These calculated values have been blurred a little, so none is exact

At the approximate HSE06 level, the complex formed by an oxygen-on-nitrogen substitution and an indium-on-gallium substitution in gallium(III) nitride shows a pairing energy for (In(Ga)–O(N))^{+1} from In(Ga)^{0} + O(N)^{+1} (positive means attraction) of 0.19 eV.
At the approximate r2SCAN level, diffusion of interstitial bromine in ordered ferroelectric Hf0.5Zr0.5O2 (space group No. 7) (+1 charge state) shows a [0 0 1] migration barrier of 0.77 eV.
At the approximate HSE06 level, Al on Si's site next to Sn on Si's site in diamond cubic Si (space group Fd-3m) (remark: Al_Si–Sn_Si(0) may not be converged) shows a pairing energy for Fermi energy at the valence band edge (positive means attraction) of 0.14 eV.
According to approximate r2SCAN, diffusion of interstitial iron in rutile germania (space group No. 136) (+3 charge state, unpaired electrons: 1) (remark: By the program's test, r2SCAN's top is a crossing of two electronic states, and not a smooth saddle; If the spin changes on the way, to 3 unpaired electrons, the barrier in r2SCAN in the smaller cell could be as low as 1.03 eV; If the spin changes on the way, to 5 unpaired electrons, the barrier in r2SCAN could be as low as 0.42 eV; In HSE06 the form with 5 unpaired electrons is 0.19 eV lower, and its own barrier is 0.32 eV) has a [0 0 1] migration barrier of 1.53 eV.
According to approximate HSE06, the complex formed by an oxygen-on-nitrogen substitution and an oxygen-on-nitrogen substitution in hexagonal boron nitride (remark: the host may rearrange around O_N–O_N(-2)) has a pairing energy for Fermi energy at the conduction band edge (positive means attraction) of 2.89 eV.
At the approximate r2SCAN level, the tin–vacancy pair moving on the titanium sublattice in C54 titanium disilicide (space group No. 70) shows a [1 0 1] migration barrier of 3.82 eV.
At the approximate HSE06 level, the complex formed by a silicon-on-indium substitution and a molybdenum-on-indium substitution in c-indium(III) oxide shows a pairing energy for (Mo(In)–Si(In))^{+4} from Mo(In)^{+3} + Si(In)^{+1} (positive means attraction) of -0.01 eV.
According to approximate HSE06, the complex formed by a substitutional silicon impurity and a substitutional boron impurity in germanium has a pairing energy for neutral defects (positive means attraction) of 0.47 eV.
According to approximate HSE06, the complex formed by a missing molybdenum atom and a selenium-on-sulfur substitution in molybdenite (molybdenum disulphide) (space group No. 194) has a (-1/0) charge transition level above the VBM of 0.45 eV.
According to approximate HSE06, the complex formed by a titanium-on-hafnium substitution and a nitrogen-on-oxygen substitution in o-hafnia (space group No. 29) has a (-3/-2) charge transition level above the VBM of 5.23 eV.
At the approximate r2SCAN level, the germanium–vacancy pair moving on the carbon sublattice in diamond-cubic carbon (space group No. 227) (-2 charge state) shows a 3D migration barrier of 8.83 eV.
At the approximate HSE06 level, the complex formed by a missing yttrium atom and a silicon-on-yttrium substitution in C-type yttria (remark: Si_Y–v_Y(+2) can rearrange into a lower defect; the host may rearrange around Si_Y–v_Y(+2); a lower state of Si_Y–v_Y(+2) may be missing; the host may rearrange around v_Y(+1)) shows a pairing energy for (Si(Y)–v(Y))^{+2} from Si(Y)^{+1} + v(Y)^{+1} (positive means attraction) of 1.08 eV.
According to approximate HSE06, the complex formed by interstitial fluorine and a carbon-on-oxygen substitution in alpha-quartz silicon dioxide (space group No. 154) (remark: C_O–F_i can rearrange into a lower defect; F_i can rearrange into a lower defect) has a pairing energy for Fermi energy at mid-gap (positive means attraction) of 2.87 eV.
According to approximate HSE06, the complex formed by interstitial hydrogen and a sulfur-on-oxygen substitution in zinc(II) oxide has a pairing energy for (S(O)–H(i))^{+1} from S(O)^{0} + H(i)^{+1} (positive means attraction) of 0.06 eV.
According to approximate HSE06, F on O's site next to F on O's site in cubic Sc2O3 (space group Ia-3) has a (-2/-1) charge transition level above the VBM of 6.43 eV.
According to approximate HSE06, a missing carbon atom in 4H-silicon carbide has a (-2/-1) charge transition level below the CBM of 0.16 eV.
At the approximate HSE06 level, the complex formed by a scandium-on-zirconium substitution and a niobium-on-zirconium substitution in monoclinic zirconium dioxide shows a (-1/0) charge transition level above the VBM of 3.96 eV.
According to approximate r2SCAN, diffusion of interstitial zinc in gallium(III) arsenide (neutral) has a 3D migration barrier of 0.99 eV.
According to approximate r2SCAN, diffusion of interstitial titanium in bulk 2H-tungsten disulphide (space group No. 194) (+1 charge state, unpaired electrons: 3) has an energy barrier for migration within the (0 0 1) plane of 0.81 eV.
At the approximate r2SCAN level, diffusion of interstitial tantalum in zinc-blende boron arsenide (space group No. 216) (neutral, unpaired electrons: 1) shows a 3D migration barrier of 3.58 eV.
At the approximate HSE06 level, Cd migration by the vacancy mechanism in ZnS (space group F-43m) (zinc-blende, on Zn's site, paired with a vacancy of Zn, charge -2) shows a 3D migration barrier of 1.43 eV.
According to approximate HSE06, the complex formed by a potassium-on-tin substitution and an indium-on-tin substitution in α-stannous oxide has a (-2/0) charge transition level above the VBM of 0.23 eV.
According to approximate r2SCAN, C migration by the vacancy mechanism in SnO2 (space group P42/mnm) (rutile, on O's site, paired with a vacancy of O, charge 0, unpaired electrons: 2) (remark: At the lowest form or the saddle a carrier is only weakly bound, and spreads over much of the supercell) has a [0 0 1] migration barrier of 2.53 eV.
At the approximate r2SCAN level, diffusion of interstitial hydrogen in elemental silver shows a 3D migration barrier of 0.15 eV.